Estimates for ideal, clean interfaces

Compound	Method	Remark	Work of separation [J/m^2]
Ni(111) coating on Ta2O5(110) (B-type pentoxide type)	ML-r²SCAN+rVV10	this method failed a lab check: a work of adhesion's change between two substrates	1.3
cubic LaPt2(111)/tetragonal Cu2ZnGeSe4(103)	ML-r²SCAN+rVV10	this method failed a lab check: work of separation	1.9
R-3m KYS2(0001) on Fdd2 Ag2O3(110)	ML-r²SCAN+rVV10	-	0.9
tetragonal BaMoO4(001)/cubic MgAl2O4(100)	ML-r²SCAN+rVV10	-	2
cubic V3Sn(100)/monoclinic ScTaO4(110)	ML-r²SCAN+rVV10	this method failed a lab check: work of separation	1.9
cubic LaRh2(100)/cubic TiRu(110)	ML-r²SCAN+rVV10	-	3.7
tetragonal AgGaS2(101)/tetragonal Ba3In2O6(001)	ML-r²SCAN+rVV10	-	0.8
cubic ZnS(110)/tetragonal Sr3Ti2O7(001)	ML-r²SCAN+rVV10	-	0.5
Pnma La2TiO5(001) on P-4m2 InGaP2(100) [zincblende (110)]	ML-r²SCAN+rVV10	-	1.4
rhombohedral InF3(0001)/rhombohedral ZnTiO3(0001)	ML-r²SCAN+rVV10	-	1.2
Ga(010) coating on OsO2(101) (rutile type)	ML-r²SCAN+rVV10	this method has passed no lab check, and failed one on pairs that react	2.2
orthorhombic GdAlO3(001)/orthorhombic BaPdS2(010)	ML-r²SCAN+rVV10	-	0.7